Estimates for ideal, clean interfaces

P-3m1 La2O3(0001) on P63/mmc InGaO3(0001)
functional: ML-estimated r2SCAN+rVV10
work of separation: 1.2 J/m²

Sn(100)/AlN(10−10) interface
functional: ML-estimated r2SCAN+rVV10
remark: this method failed its lab check
work of separation: 1.23 J/m²

KAs(010) [P2_12_12_1]/Bi2O2Se(101) [I4/mmm] interface
functional: ML-estimated r2SCAN+rVV10
work of separation: 0.52 J/m²

P-6m2 LiPd(10-10) on Pm-3m SrTl(111)
functional: ML-estimated r2SCAN+rVV10
work of separation: 2.13 J/m²

W2B(211) [I4/mcm]/CuGaTe2(103) [I-42d] interface
functional: ML-estimated r2SCAN+rVV10
remark: this method failed a lab check: work of separation
work of separation: 2.26 J/m²

Ni3P(100) [I-4]/Hf2Ge(101) [I4/mcm] interface
functional: ML-estimated r2SCAN+rVV10
work of separation: 3.79 J/m²

Hf3AlN(021) [Cmcm]/NaScO2(0001) [R-3m] interface
functional: ML-estimated r2SCAN+rVV10
remark: this method failed a lab check: work of separation
work of separation: 0.7 J/m²

Pnnm CrB4(101) on R-3 La4Ti3O12(10-14)
functional: ML-estimated r2SCAN+rVV10
remark: this method failed a lab check: work of separation
work of separation: 1.31 J/m²

GeO2(100) [P4_2/mnm]/SrAgP(10-10) [P6_3/mmc] interface
functional: ML-estimated r2SCAN+rVV10
work of separation: 0.73 J/m²

Rb2Te(111) [Fm-3m]/CaCrO4(110) [I4_1/amd] interface
functional: ML-estimated r2SCAN+rVV10
work of separation: 0.45 J/m²

Zr5Al3C(10-10) [P6_3/mcm]/ThP(100) [Fm-3m] interface
functional: ML-estimated r2SCAN+rVV10
work of separation: 1.8 J/m²

TmIn3(110) [Pm-3m]/ZnSe(110) [F-43m] interface
functional: ML-estimated r2SCAN+rVV10
remark: this method failed a lab check: work of separation
work of separation: 1.02 J/m²

Pnma NiSi(011) on Pmn21 WTe2(001)
functional: ML-estimated r2SCAN+rVV10
work of separation: 0.71 J/m²

ZrOS(110) [P2_13]/BaO(100) [Fm-3m] interface
functional: ML-estimated r2SCAN+rVV10
work of separation: 0.95 J/m²

Rb3AuO(110) [Pm-3m]/ZnSe(110) [F-43m] interface
functional: ML-estimated r2SCAN+rVV10
work of separation: 0.68 J/m²

P213 PtAl(110) on Im-3m W(110)
functional: ML-estimated r2SCAN+rVV10
work of separation: 4.05 J/m²

FeRh(110) [Pm-3m]/Mg3NF3(100) [Pm-3m] interface
functional: ML-estimated r2SCAN+rVV10
remark: this method failed a lab check: work of separation
work of separation: 1.8 J/m²

P21/c Pd7Se2(001) on Im-3m Mo(110)
functional: ML-estimated r2SCAN+rVV10
work of separation: 3.73 J/m²

C2/m TaAs2(20-1) on I4/mcm Hf2Si(101)
functional: ML-estimated r2SCAN+rVV10
work of separation: 2.92 J/m²

Zr2InN(10-10) [P6_3/mmc]/Mo3Ge(100) [Pm-3n] interface
functional: ML-estimated r2SCAN+rVV10
work of separation: 2.55 J/m²

Cu3Au(100) [Pm-3m]/VB2(10-12) [P6/mmm] interface
functional: ML-estimated r2SCAN+rVV10
work of separation: 3.89 J/m²

La2TiO5(001) [Pnma]/Mg2Si(111) [Fm-3m] interface
functional: ML-estimated r2SCAN+rVV10
work of separation: 1.43 J/m²

TbAs(100) [Fm-3m]/Ti(10-11) [P6_3/mmc] interface
functional: ML-estimated r2SCAN+rVV10
work of separation: 2.59 J/m²

B13C2(01-12) [R-3m]/La4Ti3O12(10-14) [R-3] interface
functional: ML-estimated r2SCAN+rVV10
remark: this method failed a lab check: work of separation
work of separation: 1.75 J/m²

Rh(111)/Al-ended Ta2AlC(0001) interface
functional: ML-estimated r2SCAN+rVV10
remark: this method has passed no lab check, and failed one on pairs that react
work of separation: 5.15 J/m²

P4/mmm TaRu(110) on Fd-3m PrMg2(100)
functional: ML-estimated r2SCAN+rVV10
work of separation: 2.92 J/m²

LaZn(110) [Pm-3m]/InTe(111) [Fm-3m] interface
functional: ML-estimated r2SCAN+rVV10
work of separation: 1.88 J/m²

TiB2(0001) [P6/mmm]/HoTl(111) [Pm-3m] interface
functional: ML-estimated r2SCAN+rVV10
work of separation: 3.87 J/m²

Nb3Sn(111) [Pm-3n]/Ho(0001) [P6_3/mmc] interface
functional: ML-estimated r2SCAN+rVV10
work of separation: 3.19 J/m²

Ni2In3(01-11) [P-3m1]/ScPtSb(110) [F-43m] interface
functional: ML-estimated r2SCAN+rVV10
remark: this method failed a lab check: work of separation
work of separation: 1.78 J/m²

CdSe(0001)A [P6_3mc]/BaTe2(100) [I4/mcm] interface
functional: ML-estimated r2SCAN+rVV10
work of separation: 0.6 J/m²

Pb(111) [Fm-3m]/W2C(111) [Pbcn] interface
functional: ML-estimated r2SCAN+rVV10
work of separation: 2.57 J/m²